Surrogate-model predictions

When CuInS<sub>2</sub>(110) (I-42d) deposited on SrTa<sub>2</sub>O<sub>6</sub>(100) (Pnma) is calculated with estimated r2SCAN+rVV10, the work of separation is 0.97 J/m².
When I4/mmm VNi3(001) on I4/mmm Mn2Au(110) is calculated with estimated r2SCAN+rVV10, the work of separation is 3.98 J/m².
When Ir<sub>3</sub>Si<sub>4</sub>(100) (Pnma) deposited on MoO<sub>2</sub>(100) (P2<sub>1</sub>/c) is calculated with estimated r2SCAN+rVV10, the work of separation is 2.13 J/m².
When LaNi<sub>2</sub>(110) (Fd-3m) deposited on W(110) (Pm-3n) is calculated with estimated r2SCAN+rVV10, the work of separation is 4.23 J/m².
We ran estimated r2SCAN+rVV10 on MgF<sub>2</sub>(100) (P4<sub>2</sub>/mnm) deposited on InGaSb<sub>2</sub>(100) (P-4m2) [zincblende (110)] and found that its work of separation is 0.23 J/m².
When I-43d Y2C3(110) on Pnma PrScO3(001) is calculated with estimated r2SCAN+rVV10 (remark: this method failed a lab check: work of separation), the work of separation is 1.76 J/m².
When I4/mmm Sr4P2O(101) on P21/c ZrO2(110) is calculated with estimated r2SCAN+rVV10, the work of separation is 1.48 J/m².
We ran estimated r2SCAN+rVV10 on Cmcm YGe(111) on P42/ncm AuBr(001) (remark: this method failed a lab check: work of separation) and found that its work of separation is 0.6 J/m².